ML-r²SCAN gives Ga2 Li2 Sb1 [P6<sub>3</sub>/mmc] a longitudinal sound speed of 4.16 km/s.
ML-r²SCAN gives Ag1 As1 Bi4 K2 O12 [P3m1] a cohesive energy of 3.77 eV/atom.
ML-r2SCAN, against HSE06's band edges gives a Fe substitutional on Cu (Fe<sub>Cu</sub>) in Be1 Cu2 Nb2 S2 Si1 [C2] a defect's deepest level, from the nearer band edge of 0.385 eV.
ML-r2SCAN+rVV10 predicts that a-Si<sub>18.9</sub>B<sub>14.3</sub>Y<sub>8.8</sub>O<sub>29</sub>N<sub>29</sub> (remark: a learned potential made the glass) has a mean coordination of the cations of 4.13.
ML-r2SCAN+rVV10 gives Si17H17S2 [P-1] a hole density of states mass of 2.86 m_e.
ML-HSE predicts that S5 Si2 [C2/m] has a birefringence of 0.527.
ML-r2SCAN+rVV10 gives K1 S6 Tl3 U2 [P4/m] a hole mass (in the ab plane) of 9.6 m_e.
ML-r2SCAN+rVV10 with HSE06 band edges predicts that Fddd TiSi2(111) on Ima2 Ca2Al2O5(110) (remark: this method failed a lab check) has a hole barrier of 2.64 eV.
ML-r2SCAN+rVV10 gives Au9 Ca2 Zn3 [C222] a states at Fermi level of 0.274 per eV per atom.
ML-r2SCAN+rVV10 shifted to the HSE06 gap gives ordered Rb<sub>0.5</sub>K<sub>0.25</sub>Li<sub>0.25</sub>I [P2/m] an estimated onset above band gap of 0.057 eV.
ML-r²SCAN gives F5 Y1 Zn1 [C2/c] (evaluated at temperature T = 300 K) a lattice thermal conductivity of 2.55 W/(m K).
ML-r2SCAN+rVV10 predicts that F2 Hf1 O1 [C222<sub>1</sub>] has an estimated least direct gap of 5.90 eV.